ML estimates for known or invented materials (not first-principles results).

We ran ML-HSE06 on the (001) facet of AgCrF4 in P21/c (from the bulk band edges) and found that its E_vac − E_CBM is 3.74 eV.
We ran ML-r2SCAN on AlSb3 in R-3m and found that its Im ε_inter at ħω = 3 eV is 20.7.